Estimates for ideal, clean interfaces

Formula & Theory & Remark & Result \\
\hline
fcc silver(110) on top of CaCu5-type ThIr5(10-10) & surrogate r²SCAN+rVV10 & - & work per unit area to separate the interface into two free surfaces 2.57 J/m^2 \\
antiperovskite Ti3AlN(110) on top of cubic yttrium dihydride (110) & surrogate r²SCAN+rVV10 & - & work per unit area to separate the interface into two free surfaces 2.35 J/m^2 \\
L12 HfIr3(111) on top of cubic ZrMo2(111) & surrogate r²SCAN+rVV10 & - & work per unit area to separate the interface into two free surfaces 5.88 J/m^2 \\
cubic ruthenium aluminide (110) on top of orthorhombic dimolybdenum carbide (101) & surrogate r²SCAN+rVV10 & - & work per unit area to separate the interface into two free surfaces 4.32 J/m^2 \\
Fm-3m HfC(100) on P4/mmm SrNb4O6(001) & surrogate r²SCAN+rVV10 & - & work per unit area to separate the interface into two free surfaces 1.23 J/m^2 \\
L12 CuAu3(110) on top of η′-Cu6Sn5(100) & surrogate r²SCAN+rVV10 & - & work per unit area to separate the interface into two free surfaces 2.47 J/m^2 \\
P63/mmc RhTe(10-10) on Pa-3 MgTe2(110) & surrogate r²SCAN+rVV10 & this method failed a lab check: work of separation & work per unit area to separate the interface into two free surfaces 0.79 J/m^2 \\
hexagonal vanadium aluminum carbide (0001) on top of trigonal CaMg2Sb2(0001) & surrogate r²SCAN+rVV10 & this method failed a lab check: work of separation & work per unit area to separate the interface into two free surfaces 2.25 J/m^2 \\
hexagonal hafnium(10-11) on top of tetragonal bismuth oxyiodide (001) & surrogate r²SCAN+rVV10 & this method failed a lab check: work of separation & work per unit area to separate the interface into two free surfaces 0.87 J/m^2 \\
NaTl-type LiGa(111) on top of hexagonal sodium arsenide (0001) & surrogate r²SCAN+rVV10 & this method failed a lab check: work of separation & work per unit area to separate the interface into two free surfaces 0.68 J/m^2 \\
Pm-3m YAg(110) on Fd-3m YRh2(100) & surrogate r²SCAN+rVV10 & - & work per unit area to separate the interface into two free surfaces 3.2 J/m^2 \\
P63/mmc Ti2InN(0001) on Pm-3n Nb3Pt(110) & surrogate r²SCAN+rVV10 & - & work per unit area to separate the interface into two free surfaces 5.13 J/m^2 \\
Pb(001) on Re-ended ReB2(0001) (rhenium diboride structure) & surrogate r²SCAN+rVV10 & this method has passed no lab check, and failed one on pairs that react & reversible work per unit area to separate the interface into two free surfaces 2.41 J/m^2 \\
NaCl-type ThGe(100) on top of B2 ErMg(100) & surrogate r²SCAN+rVV10 & - & work per unit area to separate the interface into two free surfaces 2.11 J/m^2 \\
cubic ZrRu(100) on top of rhombohedral scandium chloride (0001) & surrogate r²SCAN+rVV10 & this method failed a lab check: work of separation & work per unit area to separate the interface into two free surfaces 0.85 J/m^2 \\
orthorhombic palladium monosilicide (011) on top of rhombohedral lithium cobalt oxide (10-14) & surrogate r²SCAN+rVV10 & this method failed a lab check: work of separation & work per unit area to separate the interface into two free surfaces 1.97 J/m^2 \\